amorphous Y54Al25Ti21 oxide
functional: ML-r²SCAN with HSE06's shift
remark: a learned potential made the glass; this method failed a lab check
predicted band gap energy by the Tauc method: 4.60 eV